Approximate values from a learned model for materials that may not exist (not simulated directly)

Formula	Space group	Functional	Result
SrAu	No. 194	ML-DFT (r2SCAN)	minimum Drude plasma frequency over polarization directions 3.34 eV
La3Fe2TiO9	No. 186	ML-r2SCAN+U	theoretical density 6.31 g cm⁻³